Estimates for ideal, clean interfaces

When a film of Sn (100) (I4₁/amd) on RuB₂ (110) (Pmmn) is calculated with ML-predicted r2SCAN+rVV10, the W_sep is 1.72 J/m^2. We ran ML-predicted r2SCAN+rVV10 on a film of Pt₂Te₃ (0001) (R-3m) on RuAl (100) (Pm-3m) and found that its W_sep is 2.52 J/m^2. We ran ML-predicted r2SCAN+rVV10 on I4/mmm TiGa3(001) on Cmce BaB2Se6(001) (remark: this method failed a lab check: work of separation) and found that its W_sep is 1.7 J/m^2. When Pm-3m NbIr3(110) on Fd-3m ZnAl2O4(110) is calculated with ML-predicted r2SCAN+rVV10 (remark: this method failed a lab check: work of separation), the W_sep is 2.28 J/m^2. We ran ML-predicted r2SCAN+rVV10 on a film of Er (0001) (P6₃/mmc) on ScPt (110) (Pm-3m) and found that its W_sep is 2.78 J/m^2. We ran ML-predicted r2SCAN+rVV10 on Ccce AuSn4(110) on P21/c ZrO2(11-1) (remark: this method failed a lab check: work of separation) and found that its W_sep is 0.59 J/m^2. When Pnma ScAlO3(110) on R-3m YOF(0001) is calculated with ML-predicted r2SCAN+rVV10, the W_sep is 0.76 J/m^2. We ran ML-predicted r2SCAN+rVV10 on a film of MgAu (100) (Pm-3m) on MgSe₂ (100) (Pa-3) (remark: this method failed a lab check: work of separation) and found that its W_sep is 2.43 J/m^2. We ran ML-predicted r2SCAN+rVV10 on a film of TiSi₂ (001) (Fddd) on V₃B₄ (112) (Immm) and found that its W_sep is 3.9 J/m^2. When P4/mmm CoPt(001) on Pm-3m NdCd(110) is calculated with ML-predicted r2SCAN+rVV10, the W_sep is 3.64 J/m^2. We ran ML-predicted r2SCAN+rVV10 on a film of LaRh (010) (Cmcm) on Ti (0001) (P6₃/mmc) and found that its W_sep is 2.78 J/m^2. We ran ML-predicted r2SCAN+rVV10 on a film of TiSi₂ (021) (Cmcm) on ZrO₂ (110) (Fm-3m) (remark: this method failed a lab check: work of separation) and found that its W_sep is 1.13 J/m^2.